Estimated by a model fitted to DFT

Compound, Symmetry, Case, Theory, Result
4H-carborundum, P63mc, (Si_C–Lu_Si) defect complex, ML-HSE06, "E_bind (neutral defects, positive means attraction) 0.56 eV"
HfO2, Pca21, P on O's site next to W on Hf's site, ML-predicted HSE06, "E_bind (P_O⁻¹ + W_Hf⁺¹ ⇌ (P_O–W_Hf)⁰, positive means attraction) 1.33 eV"
germanium (Ge), -, (Be_i–N_Ge) defect complex, ML-estimated HSE06, "E_bind (N_Ge⁻¹ + Be_i⁰ ⇌ (N_Ge–Be_i)⁻¹, positive means attraction) 1.87 eV"
bixbyite In2O3, Ia-3, S on O's site next to S on O's site, ML-HSE06, "E_bind (S_O⁰ + S_O⁰ ⇌ (S_O–S_O)⁰, positive means attraction) 0.21 eV"